CoP3 (cobalt triphosphide) (space group P-6m2, No. 187) by ML-DFT-r2SCAN → compression modulus 153 GPa
MnGa2Si3(100) surface (space group Cmm2, No. 35) by ML-DFT-r2SCAN → work function φ 4.53 eV
cubic ScNiBi(110)/chalcopyrite MgGeP2(001) junction by ML-r²SCAN+rVV10 with HSE06 band edges → Ev(ScNiBi) - Ev(MgGeP2) 1.11 eV
ZrNbIn6(113) surface (space group P4/mmm, No. 123) by ML-DFT-r2SCAN → surface energy γ 1.02 J/m2
Al2Sn3N4 (space group R3m, No. 160) by ML-DFT-r2SCAN → shear elastic modulus 39.9 GPa
PbSnO3/BaxPb1−xHfO3 (x = 0.5) interface, strained to SrTiO3 (001) by an ML model of a dielectric-dependent hybrid + SOC (remark: this method failed a lab check) → Ev(PbSnO3) - Ev(Ba0.5Pb0.5HfO3) -0.05 eV
SrPtSbO6 (space group P312) by ML-DFT-r2SCAN (remark: without LO-TO splitting) → highest phonon wavenumber at q = 0 (without LO–TO splitting) 660 cm-1
amorphous Ta35Al30Sb23La12 oxide by ML-DFT-r2SCAN (remark: a learned potential made the glass) → estimated bandgap with tail states 3.66 eV
ScHfZr (space group Cmcm, No. 63) by ML-DFT-r2SCAN → E_form 0.02 eV atom⁻¹
fluorite-type HgF2(110)/1:2 ordered perovskite Ba3MgNb2O9(0001) junction by ML-r²SCAN+rVV10 with HSE06 band edges → Ev(HgF2) - Ev(Ba3MgNb2O9) -1.21 eV
FeGa2S4 bilayer by ML-r²SCAN+rVV10 (remark: this method failed a lab check) → interfacial work of separation 0.263 J/m2
MgZnSn2As4(110) surface (space group I-4, No. 82) by ML-r²SCAN+rVV10 → surface energy γ 0.80 J/m2
ScCd15 (space group P4/mmm, No. 123) by ML-DFT-r2SCAN (remark: without LO-TO splitting) → highest phonon wavenumber at q = 0 (without LO–TO splitting) 173 cm-1
TiO2 (titania) (space group P212121, No. 19), (010) slab, from the bulk band edges by ML-DFT-HSE06 → ionization potential (IP) 8.75 eV
CaSeO3 bilayer by ML-r²SCAN+rVV10 (remark: this method failed a lab check) → interfacial work of separation 0.311 J/m2
Ti2Pd3 contact on CdTe(001) by ML-DFT-r2SCAN → γ_int 0.49 J/m2